Estimates for ideal, clean interfaces

## Fm3̄m NaI(100) grown on I4/mmm Ba₂PbO₄(001)
ML-r2SCAN+rVV10 results
work of separation W_sep: 0.65 J/m2

## Pm3̄m PdCu₃(110) grown on R3̄m RbYS₂(101̄4)
ML-r2SCAN+rVV10 results
remark: this method failed a lab check: work of separation
work of separation W_sep: 1.08 J/m2

## I4/mmm MoSi₂(110) grown on R3̄m YOF(011̄2)
ML-r2SCAN+rVV10 results
remark: this method failed a lab check: work of separation
work of separation W_sep: 1.04 J/m2

## I4/mmm Y₂BiO₂(001) grown on P6₃/mmc Pt₂B(101̄0)
ML-r2SCAN+rVV10 results
work of separation W_sep: 3.36 J/m2

## F4̄3m ScNiBi(110) grown on Fm3̄m PbS(110)
ML-r2SCAN+rVV10 results
work of separation W_sep: 1.83 J/m2

## Fm-3m Na2O(110) on P-4m2 HgCdTe2(100) [zincblende (110)]
ML-r2SCAN+rVV10 results
work of separation W_sep: 0.65 J/m2

## Cu(111) in contact with CaWO₄(001) (scheelite type)
ML-r2SCAN+rVV10 results
remark: this method failed a lab check: a work of adhesion's change between two substrates
work of separation W_sep: 0.53 J/m2

## Pm-3m TlBr(100) on Fm-3m RbI(100)
ML-r2SCAN+rVV10 results
work of separation W_sep: 0.2 J/m2

## Cmcm VB(001) grown on I4̄2d AgAlSe₂(110)
ML-r2SCAN+rVV10 results
remark: this method failed a lab check: work of separation
work of separation W_sep: 1.79 J/m2

## F4̄3m YPtSb(110) grown on F4̄3m GaP(110)
ML-r2SCAN+rVV10 results
work of separation W_sep: 1.24 J/m2

## I4/mcm Hf₂Si(001) grown on P4/mmm Ba₂Nb₅O₉(001)
ML-r2SCAN+rVV10 results
work of separation W_sep: 2.93 J/m2

## P6̄m2 NbN(101̄0) grown on Pm3̄m TiIr₃(110)
ML-r2SCAN+rVV10 results
work of separation W_sep: 3.06 J/m2

## P6₃/mmc GaSe(0001) grown on I4/m Ga₂Te₅(101)
ML-r2SCAN+rVV10 results
work of separation W_sep: 0.2 J/m2

## Pm3̄m YPd₃(111) grown on Fm3̄m VH₂(111)
ML-r2SCAN+rVV10 results
work of separation W_sep: 2.63 J/m2

## Zn(0001) on HfO2(101) (tetragonal zirconia structure)
ML-r2SCAN+rVV10 results
remark: this method failed a lab check: a work of adhesion's change between two substrates
work of separation W_sep: 0.48 J/m2

## P6₃/mmc Be(0001) grown on R3̄c Al₂O₃(0001)
ML-r2SCAN+rVV10 results
remark: this method failed a lab check: work of separation
work of separation W_sep: 0.87 J/m2

## Fm3̄m VN(100) grown on Pm3̄m ErMg(100)
ML-r2SCAN+rVV10 results
work of separation W_sep: 2.65 J/m2

## Pm3̄m ScPt₃(100) grown on P4/mmm Ba₂Nb₅O₉(001)
ML-r2SCAN+rVV10 results
work of separation W_sep: 2.33 J/m2

## Fm3̄m Au(100) grown on P2₁/m TaSe₃(001)
ML-r2SCAN+rVV10 results
work of separation W_sep: 1.06 J/m2

## Pnma IrSi(101) grown on P6₃/mmc MnTe(101̄0)
ML-r2SCAN+rVV10 results
remark: this method failed a lab check: work of separation
work of separation W_sep: 1.17 J/m2

## Pm3̄m TbHg(111) grown on Pnma BeAl₂O₄(100)
ML-r2SCAN+rVV10 results
remark: this method failed a lab check: work of separation
work of separation W_sep: 2.57 J/m2

## P6₃/mmc Hf₂S(0001) grown on Fm3̄m HfB₁₂(111)
ML-r2SCAN+rVV10 results
work of separation W_sep: 6.28 J/m2

## R-3m Ba3As2O8(0001) on Fm-3m KI(110)
ML-r2SCAN+rVV10 results
work of separation W_sep: 0.37 J/m2

## Fm-3m Ac(100) on Im-3m Mo(110)
ML-r2SCAN+rVV10 results
work of separation W_sep: 2.72 J/m2

## P-421c Pd4Se(110) on F-43m GaAs(100)
ML-r2SCAN+rVV10 results
remark: this method failed a lab check: work of separation
work of separation W_sep: 2.57 J/m2

## TiAl(101) in contact with Ni₂Si(101) (Co2Si type)
ML-r2SCAN+rVV10 results
remark: this method has passed no lab check, and failed one on pairs that react
work of separation W_sep: 3.79 J/m2

## P4₂/mnm IrO₂(100) grown on Fm3̄m Li₃Sb(110)
ML-r2SCAN+rVV10 results
remark: this method failed a lab check: work of separation
work of separation W_sep: 2.96 J/m2

## I4/mcm SrS₂(112) grown on Cmcm DyCl₃(010)
ML-r2SCAN+rVV10 results
work of separation W_sep: 0.43 J/m2

## Pa3̄ RuS₂(100) grown on I4̄2m Cu₂CdGeSe₄(001)
ML-r2SCAN+rVV10 results
work of separation W_sep: 1 J/m2

## P21/m HfS3(001) on R-3m LaSb5O12(10-14)
ML-r2SCAN+rVV10 results
work of separation W_sep: 0.2 J/m2

## Pm-3m BaNbO3(100) on F-43m ZnSe(110)
ML-r2SCAN+rVV10 results
remark: this method failed a lab check: work of separation
work of separation W_sep: 0.79 J/m2

## P63/mmc NbSe2(0001) on 4H SiC(0001)A
ML-r2SCAN+rVV10 results
remark: this method failed a lab check: work of separation
work of separation W_sep: 1.34 J/m2